Properties predicted by machine learning for materials that may not exist

Calculations on the Pt4SiTh (10-13) surface (space group P6/mmm, no. 191) with ML-DFT-r2SCAN yield a surface energy of 1.5 J/m2.

Calculations on 23.4B2O3-22.6Al2O3-27.7ZnO-26.3CaO glass (mol%) with ML-r2SCAN+rVV10 (remark: a learned potential made the glass) yield a formation energy of -2.8 eV/atom.

With ML-r2SCAN+rVV10, we obtain for amorphous Pt77W14Ge9 oxide (remark: a learned potential made the glass) a Young's modulus of 65 GPa.

Calculations on AgNbSe2 (space group P63/mmc, no. 194) with ML-DFT-r2SCAN yield a predicted band gap of 0.0 eV.

Calculations on a half-Heusler DyNiSb(110)/cubic CaF2(111) junction with ML-r2SCAN+rVV10 with HSE06 band edges (remark: 4f levels left out) yield a valence offset (film less substrate) of 6.7 eV.

Calculations on the Bi2C3Hf2Zr2 (0001) surface (space group P-3m1, no. 164) with ML-DFT-PBEsol yield a work function of 4.2 eV.

Calculations on As2GaLiZn (space group I212121, no. 24) with ML-DFT-r2SCAN yield an electronic permittivity of 11.

With ML-HSE06 with spin–orbit coupling, we obtain for the In0.1875Ga0.8125As0.25Sb0.75/GaP heterojunction, coherently strained to (110)-oriented Ge (remark: this method failed a lab check) a hole barrier from the first layer into the second of 1.4 eV.

With ML-PBEsol with spin–orbit coupling, we obtain for Zr12MnCu3P10 (space group C2) a phonon-limited resistivity at 300 K of 98 μΩ cm.

With ML-DFT-r2SCAN, we obtain for GeNb4O12 (space group I-4, no. 82) an electronic permittivity by r2SCAN of 5.2.

With ML-DFT-HSE06, we obtain for a Te interstitial in ordered Zn0.5Cd0.5Te (space group Pmn21, no. 31) (remark: further charges may be stable) a transition level above valence band (+1/0) of 0.2 eV.

With ML-r2SCAN+rVV10, we obtain for TiThS4 in bilayer form (remark: this method failed a lab check) a work of separation of 0.31 J/m².

Calculations on Ga8Si (space group Imma, no. 74) with ML-r2SCAN, quasi-harmonic to first order yield a mean linear thermal expansion at 300 K by r2SCAN of 23 10⁻⁶/K.

With ML-HSE06 with spin–orbit coupling, we obtain for the Zn0.125Cd0.875Se0.875Te0.125/In0.25Al0.625Ga0.125As0.3125Sb0.6875 heterojunction, coherently strained to (001)-oriented GaSb (remark: this method failed a lab check) a hole barrier from the first layer into the second of -0.9 eV.

With ML-DFT-r2SCAN, we obtain for Ba2O5Se (space group Pnma, no. 62) (absolute temperature 300 K) an isotopically pure lattice thermal conductivity of 1.7 W/(m K).

With ML-r2SCAN+rVV10, we obtain for MgPd2Sc4Te2 (space group Cmcm, no. 63) a plasma frequency of 2.5 eV.